## orthorhombic BaAg₄Si₂ (Cmmm, No. 65)
ML-r²SCAN results
bulk modulus B0: 73 GPa

## cubic V₃GePd₇C₂ (Fm3̄m, No. 225)
ML-r²SCAN results
bulk modulus B0: 194 GPa